ML estimates for possibly hypothetical materials:

formula; space group; case; functional; remark; result
F6 Mg1 Mn1 Po1; P6₃/mmc; -; ML-r2SCAN+U; -; mean electron mass 1.10 m_e
monolayer WSe2 on Ni(111); -; -; ML-r2SCAN+rVV10 with HSE06 band edges; this method failed a lab check; electron barrier 0.83 eV
La27Sc2Al6; R-3m; -; ML-r2SCAN meta-GGA; -; plasma frequency 2.01 eV
potassium copper uranium selenide KCuUSe₃; Cmcm; -; ML-r2SCAN+rVV10 and HSE06; -; static permittivity 11.6
film of tetragonal AgGaS₂(101) on orthorhombic perovskite NdScO₃(101), coincidence cell 2; -; -; ML-r2SCAN+rVV10; this method failed a lab check; work of separation 1.32 J/m²
intermetallic Mn₃Zn₄Ga₂; C2/m; -; ML-r2SCAN meta-GGA; -; bulk modulus 91 GPa
Lu₂O₃ on top of Ge; -; -; ML-r2SCAN with hybrid band edges; "a learned potential made the glass; this method failed a lab check"; electron barrier 2.60 eV
intermetallic Ta₈La₁₁; Amm2; (140) facet; ML-r2SCAN meta-GGA; -; work function 2.82 eV
barium hafnium oxide Ba₃Hf₂O₇; I4/mmm; -; ML-r2SCAN+U; -; energy of formation -3.59 eV/atom
amorphous Si₁₅.₈Hf₁₄.₅Ta₂.₆O₆₇.₁; -; -; ML-r2SCAN meta-GGA; a learned potential made the glass; static dielectric constant 9.1
barium silver aluminum antimonide Ba₂Ag₃AlSb₄; P4̄m2; -; ML-r2SCAN+rVV10; -; plasma frequency 4.36 eV
Zr6Sn4Ru2O21; Cmcm; -; ML-HSE06 hybrid DFT; -; predicted band gap 1.66 eV
CuMg2InS4; I-42m; Mg on Cu's site, in the growth that favours it most; ML-r2SCAN with HSE06 band edges; further charges may be stable; formation energy with Fermi level in mid gap -0.02 eV
dimethyltellurium diiodide (C₂H₆TeI₂); C2/c; -; ML-r2SCAN+rVV10; -; energy of formation -0.15 eV/atom
Ag(100) contact to ZrSe₂ monolayer; -; -; ML-r2SCAN+rVV10 with HSE06 band edges; this method failed a lab check; electron barrier 0.23 eV
TiPdGe on Si(111), with Be segregation; -; -; ML-r2SCAN with HSE06 band edges; this method failed a lab check; electron barrier 0.50 eV
Al7 Pr7 Si8 Sn1 Y1; Pnma; -; ML-r2SCAN, from the Fermi surface; -; mean plasma frequency 2.41 eV
interface of LaAl₀.₅Sc₀.₅O₃ with AgNbO₃, strained to KNb₀.₅Sb₀.₅O₃ (001); -; -; an ML model of a dielectric-dependent hybrid with spin–orbit coupling; this method failed a lab check; electron barrier from the first layer into the second -3.26 eV
YZrTe2; R-3m; (01-15) surface; ML-r2SCAN meta-GGA; -; work function 3.26 eV
hexagonal Ru(101̄0)/trigonal InSiTe₃(0001) contact; -; -; ML-r2SCAN+rVV10 with HSE06 band edges; this method failed a lab check; electron barrier 0.12 eV
bcc chromium; -; dilute Zr impurity; ML-r2SCAN meta-GGA; -; heat of solution from its element 1.79 eV
La3CuAgSbO8; I4/mmm; -; ML-r2SCAN meta-GGA; -; hole mass 1.62 m_e
TiSSe; Cm; -; ML-r2SCAN+rVV10; -; predicted band gap 0.00 eV
barium hafnium fluoride Ba₃HfF₁₀; Cmcm; gallium incorporated on the hafnium sublattice; ML-DD-RSH-CAM; further charges may be stable; transition level above valence band (0/-1) 4.50 eV
As2 Be1 Si1; I4̄2d; native arsenic interstitial, in the growth that favours it most; ML-r2SCAN with HSE06 band edges; further charges may be stable; formation energy with Fermi level in mid gap 4.28 eV
Ca11Ni4ZnTe16; I-42m; (100) surface; ML-r2SCAN meta-GGA; -; surface energy 0.40 J/m2
amorphous La₁₉.₅Ta₁₄.₇O₆₅.₉; -; -; ML-r2SCAN with HSE06's shift; "a learned potential made the glass; this method failed a lab check"; predicted Tauc gap 5.13 eV
Ag1 Sb1 Sn1 Te3; P2₁/m; native tellurium interstitial, in the growth that favours it most; ML-r2SCAN+rVV10 with HSE06 band edges; further charges may be stable; formation energy with Fermi level in mid gap 1.56 eV
Bi4 F1 O8 Ta1; P4/mmm; -; ML-r2SCAN meta-GGA; -; hole mass 1.56 m_e
amorphous SiSbSe (atomic ratio Si:Sb:Se = 18:17:65); -; -; an ML model of a learned potential; -; density 4.03 g/cm³
B6 Eu1 H24 K2 Rb1; C2/c; -; ML-HSE06 hybrid DFT; -; electronic permittivity 2.34
ScC; Pnma; C and Sc on each other's sites, charge: 0; ML-r2SCAN meta-GGA; -; energy to exchange two nearby atoms 9.01 eV